Surrogate-model predictions

Q: What does surrogate r2SCAN+rVV10 give for Cc Cu2GeS3(010) on Cc Ga2Se3(010)?
A: The work of separation is 1.11 J/m².

Q: What does surrogate r2SCAN+rVV10 give for BaAu₂P₄(011) (Fddd) on a WSe₂(0001) (P6₃/mmc) substrate?
A: The work of separation is 0.35 J/m².